# A fitted model's guesses

crystal	space group	functional	coefficient of direct absorption for 589 nm light [per μm]
orthorhombic Mn4Nb6O26SbY2	C222_1, orthorhombic	ML-r²SCAN+U shifted to the HSE06 gap	0.1
triclinic C6H8GdNO9Se	P-1, triclinic	ML-r²SCAN+rVV10 shifted to the HSE06 gap	0.0
monoclinic F14In3Na5	P2_1/c, monoclinic	ML-r²SCAN+U shifted to the HSE06 gap	0.0
trigonal Ga5HfO14Y3	P321, trigonal	ML-r²SCAN shifted to the HSE06 gap	0.0
hexagonal BaKO9P3	P-6c2, hexagonal	ML-r²SCAN shifted to the HSE06 gap	0.0
tetragonal F4KO2Re	P-42_1m, tetragonal	ML-r²SCAN+rVV10 shifted to the HSE06 gap	0.0
monoclinic BiGeKS4	P2_1/c, monoclinic	ML-r²SCAN shifted to the HSE06 gap + SOC	0.0
monoclinic InLiO3Zn	C2, monoclinic	ML-r²SCAN+U shifted to the HSE06 gap	0.0
RbGaNpS3	Cmcm	ML-r²SCAN+rVV10 shifted to the HSE06 gap	4.8
orthorhombic AuRbTe3U	Cmcm, orthorhombic	ML-r²SCAN+rVV10 shifted to the HSE06 gap	10.0
orthorhombic CoRb2Te2	Ibam, orthorhombic	ML-r²SCAN+rVV10 shifted to the HSE06 gap	0.0
Mg2Sb2O5	P-1	ML-r²SCAN shifted to the HSE06 gap	0.0
olivine-type AsLiNiO4	-	ML-r²SCAN+U shifted to the HSE06 gap	0.0
orthorhombic F6PdRb2Ti	Immm, orthorhombic	ML-r²SCAN+U shifted to the HSE06 gap	0.0
Hg2Zn2OF6	Fd-3m	ML-r²SCAN shifted to the HSE06 gap	0.0
trigonal Ag2F9K3Pu	P-3m1, trigonal	ML-r²SCAN shifted to the HSE06 gap	2.1
triclinic Br8CsNi2Tl	P-1, triclinic	ML-r²SCAN+U+rVV10 shifted to the HSE06 gap	1.9
triclinic C20H28Br2N8	P-1, triclinic	ML-r²SCAN+rVV10 shifted to the HSE06 gap	0.0
BaBi15Co12O48	P1	ML-r²SCAN shifted to the HSE06 gap	12.2
monoclinic Ba2LaNbO6	P2_1/c, monoclinic	ML-r²SCAN shifted to the HSE06 gap	0.0
monoclinic GeSe4Tl2U	P2/m, monoclinic	ML-r²SCAN+rVV10 shifted to the HSE06 gap	2.5
K2RhF8	C2/m	ML-r²SCAN shifted to the HSE06 gap	0.0
orthorhombic AgNa3O2	Ibam, orthorhombic	ML-r²SCAN shifted to the HSE06 gap	0.0
tetragonal ordered Mg0.5Zn0.5SiAs2	I-4, tetragonal	ML-r²SCAN shifted to the HSE06 gap	0.4